ML estimates for real and hypothetical materials

According to ML-r2SCAN+rVV10, melt-quenched amorphous hafnium lanthanum tantalum gallium oxide (Hf<sub>0.52</sub>La<sub>0.21</sub>Ta<sub>0.19</sub>Ga<sub>0.08</sub>O<sub>1.95</sub>) (remark: a learned potential made the glass) has a mean cation coordination number of 6.33. According to ML-r²SCAN, CdCaSe<sub>2</sub>O<sub>8</sub> [I-4m2] has a total infrared absorption intensity of 5656 km/mol. At the ML-r2SCAN+rVV10 and r2SCAN level, CaAu<sub>2</sub>GeSeS<sub>3</sub> [P1] shows a maximum thickness-mode electromechanical coupling coefficient k_t² of 6.66 %. According to ML-r2SCAN+rVV10, La10Se19 [C2/m] has a Young modulus of 83 GPa. According to ML-r²SCAN, Ce<sub>2</sub>YSbTe<sub>6</sub> [C2/m] has a predicted E<sub>gap</sub> with SO coupling of 0.47 eV. At the ML-r²SCAN level, Sr<sub>2</sub>Au<sub>3</sub>Sn<sub>4</sub>Bi [P-4m2] shows a spectral reflectance R(λ) at 550 nm of 56.2 %. At the ML-r2SCAN+rVV10 level, CsSrSb [Pnma] shows a vib. free energy (100 K) of 1.2 meV per atom. At the ML-r2SCAN + SOC level, SrTiSb<sub>2</sub>O<sub>6</sub> [Pm] shows a SOC-induced conduction-band spin splitting of 1.0 meV.